Values estimated by a neural network for materials that may not exist (not calculations)

Crystal, Symmetry, Theory, Result
BeNi₄Ba₂Sb₃, "P-4m2, #115", ML-r2SCAN, reflectance at the dip minimum 30 %
Ir₃Al₈Hf₂Yb₃, "P1, #1", ML-r2SCAN, resistivity–mean free path product along the best axis 20 ×10⁻¹⁶ Ω m²